These calculated values have been blurred a little, so none is exact.

For the E_seg per defect of Σ7(123) Mo GB (form 2) + C_i (site 1) + C_Mo (tight site), approximate r2SCAN (VASP, on a learned potential's structure, coarse mesh) yields -1.72 eV.
What does approximate r2SCAN (Ansatz, on a learned potential's structure, mesh ang: 32) give for the E_seg per defect of the Ru (21-30) grain boundary (structure 2) with C at interstitial site 1? -1.5 eV.
We report the approximate LDA (VASP, on a learned potential's structure, mesh ang: 32) E_seg per defect for the vacancy-containing Σ19(116) copper grain boundary (spacious atomic site vacant) as about -0.17 eV.
When the second variant of the Σ19(116) boundary in molybdenum with the atom at the large-volume site removed from a 2-fold cell is treated with approximate DFT-r2SCAN, the E_seg per defect is -0.98 eV.
